This document contains no calculations or measurements, only machine-learned estimates of what each named method would give. Some random noise has been added.

For Hf0.5Zr0.5O2 in hafnia's polar orthorhombic form, with Hf and Zr in alternate (001) planes containing the Si-on-Hf substitution and one H atom in an interstitial position as nearest neighbours, we find the ML-predicted HSE06 binding energy (energy released when two neutral defects form a neutral pair) to be 1.9 eV.
For reference, the ML-predicted HSE06 defect-pair binding energy (all species neutral, positive for attraction) for a defect pair in fluorite CeO2 with interstitial Pt next to the Ta-on-Ce substitution is 2.87 eV.
The short answer is that the ML-predicted HSE06 pair binding energy (neutral charge states, negative if unbound) for the H_i defect with an extra Cl atom between lattice sites as its nearest neighbour in quartz-type GeO2 is about 4.1 eV.
We report the ML-predicted HSE06 binding energy for the Ru interstitial adjacent to Be occupying one W site in WS2 (P63/mmc) (remark: all defects neutral) as about 3.73 eV.
As for a complex of interstitial Cu and the Ti interstitial at nearest-neighbour separation in ZrO2, the pair binding energy (energy of the isolated neutral defects minus that of the neutral pair) with ML-predicted HSE06 comes out at 0.09 eV.
If ML-predicted HSE06 is used for bulk 2H-WSe2 with Pd occupying one W site sitting right next to a single Te atom replacing Se, the resulting neutral-pair binding energy is about 0.7 eV.
Based on ML-predicted HSE06, the pairwise binding energy for a defect pair in rutile GeO2 with substitutional Al on the Ge site next to Na on the Ge sublattice (remark: all defects neutral) is estimated at about -0.6 eV.
ML-predicted HSE06 predicts the pair dissociation energy (energy needed to split the neutral pair into isolated neutral defects) for AlN with the Mg-on-Al substitution sitting right next to As at a site normally held by N to be 0.8 eV.
The ML-predicted HSE06 data give the neutral-state binding energy for one O atom in an interstitial position next to the Bi_Al substitutional defect in Al2O3 (R-3c) as 3.53 eV.
What does ML-predicted HSE06 give for the binding energy (drop in energy from two distant neutral defects to one neutral pair) of ZrO2 (P21/c) with the Au_i defect sitting right next to the Sc_i defect? 1.16 eV.
At the ML-predicted HSE06 level, the pair binding energy for the 1NN complex of the Cr interstitial with Ni occupying one Be site in BeO (P63mc) (remark: all defects neutral) is 3.3 eV.
For reference, the ML-predicted HSE06 neutral-pair binding energy (positive when the pair is more stable than its separate neutral parts) for an interstitial Cu atom in the first coordination shell of one Si atom in place of a host As atom in AlAs is about 1.7 eV.
This section concerns Ag substituting for Mo next to C on the Se sublattice in monolayer MoSe2, whose pair binding strength (energy by which the neutral pair lies below its separate neutral constituents) in ML-predicted HSE06 is 1.5 eV.
